| Compound | Space group | Case | Theory | Remark | Trap level E_t − E_v (0/+1) [eV] |
|---|---|---|---|---|---|
| orthorhombic ordered Sr1.5Ca0.5Si | Ibam | Ba at the Sr position (Ba_Sr) | ML-DFT-HSE06 | further charges may be stable | 0.02 |
| SnGe7Te8 | R3m | Bi on Sn's site | ML-r2SCAN+rVV10 with HSE06 band edges | further charges may be stable | 0.50 |
| trigonal CuScS2 | P3m1 | Mn at the Cu position (Mn_Cu) | ML-r2SCAN with HSE06 band edges | further charges may be stable | 1.68 |
| tetragonal Li3CuO3 | P42/mnm | Mn at the Li position (Mn_Li) | ML-r2SCAN with HSE06 band edges | further charges may be stable | 2.46 |
| TiVO4(NO3) | Pbca | Mg on V's site | ML-DFT-HSE06 | further charges may be stable | 1.48 |
| triclinic ordered Hf0.75Zr0.25O2 | P1 | Nb at the Hf position (Nb_Hf) | ML-r2SCAN with HSE06 band edges | further charges may be stable | 3.72 |
| Ba2ZnC6O6N6 | R-3 | N vacancy | ML-DD-RSH-CAM | further charges may be stable | 4.08 |
| CaCu2O4 | I41/a | Ni on Cu's site | ML-r2SCAN with HSE06 band edges | further charges may be stable | 1.23 |
| triclinic ZrC2O6 | P-1 | O vacancy (V_O) | ML-DFT-HSE06 | further charges may be stable | 2.69 |
| Ag2PrGaSe4 | I-4 | Tm on Ga's site | ML-DFT-HSE06 | further charges may be stable; 4f levels left out | 0.01 |
| rhombohedral CaY2ZrO6 | R3 | Mg at the Ca position (Mg_Ca) | ML-r2SCAN with HSE06 band edges | further charges may be stable | 0.93 |
| cubic Er2MgTe4 | Fd-3m | Er self-interstitial (Er_i) | ML-r2SCAN+rVV10 with HSE06 band edges | further charges may be stable; 4f levels left out | 1.36 |
| orthorhombic Ca2SrO3 | Immm | Ca-on-Sr antisite defect (Ca_Sr) | ML-r2SCAN with HSE06 band edges | further charges may be stable | 0.31 |
| tetragonal SrMg3TiN4 | I41/a | C at the N position (C_N) | ML-r2SCAN with HSE06 band edges | further charges may be stable | 0.73 |
| cubic ordered Mg0.25Hg0.75S | P-43m | La at the Hg position (La_Hg) | ML-DD-RSH-CAM | further charges may be stable | 1.75 |
| monoclinic gallium(III) oxide | C2/m | Te at the O position (Te_O) | ML-DFT-HSE06 | further charges may be stable | 1.97 |
| YBiSe3 | P21/m | Zr on Y's site | ML-r2SCAN+rVV10 with HSE06 band edges | further charges may be stable | 1.62 |
| monoclinic Ba2TaN3 | C2/c | Ta self-interstitial (Ta_i) | ML-DFT-HSE06 | further charges may be stable | 2.29 |
| monoclinic Ba3Sn2As4 | P21/c | Ir at the Sn position (Ir_Sn) | ML-DFT-HSE06 | further charges may be stable | 0.38 |
| tetragonal AgMg2InS4 | I-42m | Cu at the Mg position (Cu_Mg) | ML-r2SCAN with HSE06 band edges | further charges may be stable | 0.39 |
| alpha-copper(I) tetrachloroaluminate | - | H interstitial defect (H_i) | ML-DD-RSH-CAM | further charges may be stable | 3.14 |
| monoclinic ordered AgInSe0.5S1.5 | C2 | Sr at the Ag position (Sr_Ag) | ML-DFT-HSE06 | further charges may be stable | 1.35 |
| orthorhombic Ba4PtTi2O10 | Cmce | Cl at the O position (Cl_O) | ML-r2SCAN with HSE06 band edges | further charges may be stable | 2.47 |
| orthorhombic HgBeS2 | Pmn21 | S self-interstitial (S_i) | ML-r2SCAN+rVV10 with HSE06 band edges | further charges may be stable | 0.57 |
| Ag2CdSnS4 | I-42m | Sb on Sn's site | ML-DFT-HSE06 | further charges may be stable | 1.02 |
| monoclinic La2O2(O2) | C2/m | Cl at the O position (Cl_O) | ML-DFT-HSE06 | further charges may be stable | 2.02 |
| orthorhombic K2BiNbO6 | Pmc21 | Mo at the Nb position (Mo_Nb) | ML-r2SCAN with HSE06 band edges | further charges may be stable | 2.09 |
| Ca2ScNbO6 | P21/c | Y on Nb's site | ML-r2SCAN with HSE06 band edges | further charges may be stable | 0.94 |
| rhombohedral bismuth(III) selenide | R-3m | F at the Se position (F_Se) | ML-r2SCAN+rVV10 with HSE06 band edges | further charges may be stable | 0.79 |
| Pb2ZrTiO6 | R3m | Nb on Zr's site | ML-DFT-HSE06 | further charges may be stable | 3.27 |
| tetragonal AGSe | I-42d | Ga-on-Se antisite defect (Ga_Se) | ML-DFT-HSE06 | further charges may be stable | 0.82 |
| orthorhombic HgCd2Te3 | Cmc21 | Te self-interstitial (Te_i) | ML-r2SCAN+rVV10 with HSE06 band edges | further charges may be stable | 0.27 |